* hafnium lanthanum silicon oxynitride glass (Hf0.37La0.37Si0.26O1.656N0.106): ML-r2SCAN+rVV10 (remark: a learned potential made the glass) mass density 6.5 g cm⁻³